Q: What does ML-RPBE give for the (1 0 0) surface plane of Mg6W5Ni [Immm, orthorhombic]?
A: The DFT-RPBE adsorption energy E_ads of H is -0.5 eV.